| crystal | symmetry | method | reflectance (633 nm) [%] |
|---|---|---|---|
| orthorhombic Zr<sub>13</sub>Ni<sub>3</sub> | Amm2 | ML-DFT (r2SCAN) | 61.5 |
| Ti3Co12Pd9C4 | P31m | ML-DFT (r2SCAN) | 59.1 |